Estimates, from a fitted model

# ML-estimated bandgap [electronvolts]; ML-estimated thermal conductivity [W m⁻¹ K⁻¹]; ML-estimated modulus of rigidity [GPa]; ML-estimated electronic dielectric constant
SrCdGeSe₄: 2.45, 0.80, 17.7, 6.0
Ta3Cl8: 1.24, 2.42, 15.6, 5.8
Ce₄Cr₃P₃O₁₈: 2.84, 3.19, 60, 3.56
CsInO₆Te₂: 3.90, 1.19, 20.1, 3.65
R3̄m BaTi₀.₆₅Mn₀.₃₅O₃: 2.44, 2.04, 78, 5.3
Te₀.₉₉Se₀.₀₁: 0.35, 1.73, 16.4, 25.4
Ti0.3Si0.7O2: 4.20, 5.8, 65, 3.14
HfBInO₅: 4.62, 3.73, 80, 3.79